{"compound": "Hf", "space_group": "P6/mmm", "system": "dilute La solute", "method": "ML-r2SCAN", "heat of solution ΔH_sol from the pure element [eV]": 1.14}
{"compound": "orthorhombic CrO3", "space_group": "Pnna", "method": "ML-r2SCAN", "static k value": 8.1}